{"compound": "hexagonal SrMg8AlIn6Cu6", "space_group": "P63/mmc", "method": "ML-HSE06 hybrid DFT", "estimated energy band gap [eV]": 0.00}
{"compound": "monoclinic Cs2AuPO4", "space_group": "Cc", "method": "ML-evGW0", "estimated energy band gap [eV]": 5.65}
{"compound": "tetragonal Cs3Sr2Cl7", "space_group": "I4/mmm", "method": "ML-HSE06 hybrid DFT", "estimated energy band gap [eV]": 6.33}
{"compound": "triclinic Ca4Si2O5Se3", "space_group": "P1", "method": "ML-G0W0 with spin-orbit coupling", "estimated energy band gap [eV]": 4.91}
{"compound": "monoclinic In2SiS3", "space_group": "P21/m", "method": "ML-HSE06 hybrid DFT", "estimated energy band gap [eV]": 0.84}
{"compound": "HfSn3Se8", "space_group": "P21", "method": "ML-HSE06 hybrid DFT", "estimated energy band gap [eV]": 0.91}
{"compound": "monoclinic CaSc14ZrSe6S18", "space_group": "C2", "method": "ML-HSE06 hybrid DFT", "estimated energy band gap [eV]": 1.93}
{"compound": "trigonal PbMgMnCl6", "space_group": "P-31c", "method": "ML-HSE06 hybrid DFT", "estimated energy band gap [eV]": 4.76}